| Formula | Symmetry | Case | Method | Remark | Result |
|---|---|---|---|---|---|
| CaCrF6 | No. 225 | - | ML-r2SCAN+U | - | G 22.9 GPa |
| bismuth in cobalt at 650 K | - | - | ML-r2SCAN | - | grain boundary segregation free energy -1.06 eV |
| F-43m TmNiSb(100) covered by Pnma Cr3C(001) | - | - | ML-r2SCAN+rVV10 | this method failed a lab check | work of interfacial separation 3.44 J m-2 |
| BaP2Si2 | No. 105 | - | ML-r2SCAN | - | effective mass of a hole (m*_h) 0.45 m_0 |
| largely disordered BeZr on amorphous HfO2 | - | - | ML-r2SCAN | a learned potential made the glass; this method failed a lab check | metal gate effective work function 3.54 eV |
| GaNNb3 | No. 65 | - | ML-r2SCAN, quasi-harmonic to first order | - | r²SCAN orientation-averaged coefficient of linear thermal expansion at room temperature 6.7 ppm/°C |
| As3ScSr3 | No. 14 | - | ML-HSE06 | - | estimated VBM–CBM gap 2.12 eV |
| amorphous Sr87La13 oxide | - | - | ML-r2SCAN+rVV10 | a learned potential made the glass | density 4.60 g/cm3 |
| Al3InN4 | No. 8 | point defect N_Al | ML-r2SCAN with HSE06 band edges | further charges may be stable | E(0/-) - E_VBM 2.20 eV |
| (P,U)O_x-inserted amorphous SiO2/HfO2 (inserted cations: 50% P, 50% U) | - | - | ML-r2SCAN | a learned potential made the glass; this method failed a lab check; the HfO2 is largely crystalline | ΔV_T -0.452 V |
| a-MgO-SrO-SiO2 (23 mol% SrO and 13 mol% SiO2, balance MgO) | - | - | ML-r2SCAN | a learned potential made the glass | estimated E_gap (incl. tail states) 3.59 eV |
| 1L PdS2 in contact with Cu(100) | - | - | ML-r2SCAN+rVV10 | - | work of adhesion W_adh for rigid separation 1.33 J m-2 |
| Nd7O28Sb4Sc4Tb | No. 5 | 300 K | ML-r2SCAN | - | κ_lat without phonon-isotope scattering 2.84 W/mK |
| CoSi2/AlGaN2(0001) Schottky junction | - | - | ML-r2SCAN | - | energy per unit interface area 1.45 J m-2 |
| a-SiO2-P2O5-B2O3 (18.1 mol% P2O5 and 16.1 mol% B2O3, balance SiO2) | - | - | ML-r2SCAN+rVV10 | a learned potential made the glass | density 2.25 g/cm3 |
| Pnnm OsAs2(010)/R-3c Ga2O3(01-12) interface | - | - | ML-r2SCAN+rVV10 with HSE06 band edges | - | valence band offset of OsAs2 with respect to Ga2O3 2.66 eV |